Estimates, from a fitted model

Columns: ML-estimated band gap [electron volts]; ML-estimated relative permittivity; ML-estimated bulk modulus K [GPa]; ML-estimated Debye temperature [K]; ML-estimated elastic modulus E [GPa]
CsTi₀.₁W₁.₉O₆ 3.08, 27.1, 86, 300, 113
W₀.₀₂Hf₀.₉₈S₂ 1.91, 25.9, 37.8, 230, 66
CsBiO₃ 2.29, 11.9, 37.7, 200, 44.9
Y₂Na₀.₁₂Ag₀.₁₈O₂.₉₂ 5.41, 14.6, 140, 470, 162
YTm4HS8 2.27, 16.7, 76, 280, 89
Sr₃S₃BrO₈ 5.18, 8.8, 52, 320, 62
Be₀.₇Zn₀.₃Te 2.77, 8.7, 59, 290, 84
Ba3Zn6Ag6As8 0.49, 20.5, 60, 240, 77